Machine-learning estimates, not calculations

Compound, Theory, Remark, Result
film of C2/c Pd5B2(201) on P42/mnm molybdenum dioxide (100), surrogate r2SCAN+rVV10, -, work of separation per unit area 1.4 J/m²
P63/mmc WS2(0001) on R-3 Y6WO12(11-20), surrogate r2SCAN+rVV10, -, work of separation per unit area 0.4 J/m²
film of P-3m1 CaMg2Sb2(0001) on P-3m1 BaMg2As2(0001), surrogate r2SCAN+rVV10, -, work of separation per unit area 1.6 J/m²
film of Pbam Ru5Si3(010) on P42/mnm zinc fluoride (110), surrogate r2SCAN+rVV10, this method failed a lab check: work of separation, work of separation per unit area 1 J/m²
film of Pm-3n Nb3Pt(111) on P63/mmc strontium(0001), surrogate r2SCAN+rVV10, -, work of separation per unit area 2.3 J/m²
Fm-3m Co(100) on R3m KBrO3(11-20), surrogate r2SCAN+rVV10, this method failed a lab check: work of separation, work of separation per unit area 3.8 J/m²
Pm-3m LaSn3(100) on P-3m1 BaMg2Sb2(10-11), surrogate r2SCAN+rVV10, this method failed a lab check: work of separation, work of separation per unit area 1 J/m²
aluminum(111) bonded to yttrium orthoaluminate (100), surrogate r2SCAN+rVV10, this method failed a lab check: a work of adhesion's change between two substrates, interface separation energy 1.1 J/m²
film of P4/mmm CoPt(001) on P63/mmc rhenium(0001), surrogate r2SCAN+rVV10, -, work of separation per unit area 4.9 J/m²
film of I4/mcm Cr5B3(101) on Fd-3m LaRh2(110), surrogate r2SCAN+rVV10, -, work of separation per unit area 4.4 J/m²
film of I4/mmm Ba2ZrO4(110) on Cmc21 disilicon dinitride oxide (100), surrogate r2SCAN+rVV10, -, work of separation per unit area 3.2 J/m²
film of P6/mmm iron monostannide (20-21) on C2/m CuAl(11-2), surrogate r2SCAN+rVV10, -, work of separation per unit area 2.3 J/m²
film of Fddd titanium disilicide (001) on P63/mmc thulium(0001), surrogate r2SCAN+rVV10, -, work of separation per unit area 3.2 J/m²
Pm-3m HoHg(110) on Pm-3m BaZrO3(110), surrogate r2SCAN+rVV10, this method failed a lab check: work of separation, work of separation per unit area 1.6 J/m²
film of Fm-3m lead sulfide (110) on Fm-3m rubidium selenide (110), surrogate r2SCAN+rVV10, -, work of separation per unit area 0.7 J/m²
film of P42/mnm dititanium nitride (110) on Im-3m sodium(100), surrogate r2SCAN+rVV10, -, work of separation per unit area 1.1 J/m²